Approximate values from a learned model for materials that may not exist (not simulated directly)

## Pt2Zn5 in C2/c
ML-r²SCAN results
density of electronic states at εF: 0.279 per eV per atom

## BaTa12Se16 in I4/mmm
ML-r²SCAN results
density of electronic states at εF: 0.346 per eV per atom

## Ba5Zn2Sn11Pd2 in P-3m1
ML-r²SCAN results
density of electronic states at εF: 0.396 per eV per atom

## PtPdCu3 in P-1
ML-r²SCAN results
density of electronic states at εF: 0.366 per eV per atom

## ScCuBa4 in C2/m
ML-r²SCAN results
density of electronic states at εF: 0.93 per eV per atom

## Y2Pt4InGa in P-3m1
ML-r²SCAN results
density of electronic states at εF: 0.526 per eV per atom

## ZrCrGa5 in P4/mmm
ML-r²SCAN results
density of electronic states at εF: 0.336 per eV per atom

## La4BeCuTeS in C2/m
ML-r²SCAN results
density of electronic states at εF: 0.73 per eV per atom

## Ba2MgZn5 in Immm
ML-r²SCAN results
density of electronic states at εF: 0.593 per eV per atom

## Sr3Mg4Ag4 in Immm
ML-r²SCAN results
density of electronic states at εF: 0.502 per eV per atom

## In4GeBiTe6Se2 in R3m
ML-r²SCAN+rVV10 results
density of electronic states at εF: 0.235 per eV per atom

## Lu2Au2Ni in P4/mbm
ML-r²SCAN results
density of electronic states at εF: 0.579 per eV per atom